At the ML-r²SCAN level, Rh5Ni3 (space group P4/mmm) shows a bulk resistivity times mean free path along the axis where the product is largest of 7.2 ×10⁻¹⁶ Ω m². According to ML-r2SCAN+rVV10, KNaS3 (space group Cm) has a Pugh's ratio B/G of 1.92. At the ML-r²SCAN level, Li2Ge3O7 (space group Pbcm) shows a maximum polar-mode LO frequency ωLO of 905 cm-1. According to ML-r2SCAN+rVV10 shifted to the HSE06 gap, PdMo2Te6 (space group P3m1) has a refractive index nc at 589 nm of 4.16.